{"compound": "Zr4C3H2(01-12) slab", "space_group": "R-3m, no. 166", "method": "ML-r²SCAN", "E_surf [J m⁻²]": 1.93}
{"compound": "Hf7CrNaO16(001) slab", "space_group": "P1, no. 1", "method": "ML-r²SCAN", "E_surf [J m⁻²]": 1.35}
{"compound": "Hf2PtSe2(112) slab", "space_group": "I4/mmm, no. 139", "method": "ML-r2SCAN+rVV10", "E_surf [J m⁻²]": 0.76}
{"compound": "Sr2Pt12Al7", "space_group": "P-3m1", "system": "(11-22) surface", "method": "ML-GGA-PBEsol", "E_surf [J m⁻²]": 1.50}
{"compound": "Ta4RhAs", "space_group": "I422", "system": "(112) surface", "method": "ML-r²SCAN", "E_surf [J m⁻²]": 2.28}
{"compound": "Nb3Co(111) slab", "space_group": "Pm-3m, no. 221", "method": "ML-r²SCAN", "E_surf [J m⁻²]": 2.38}
{"compound": "Sc6Ru7Cu16", "space_group": "Fm-3m", "system": "(110) surface", "method": "ML-GGA-PBEsol", "E_surf [J m⁻²]": 1.91}
{"compound": "GaVMg2(100) slab", "space_group": "F-43m, no. 216", "method": "ML-r²SCAN", "E_surf [J m⁻²]": 0.93}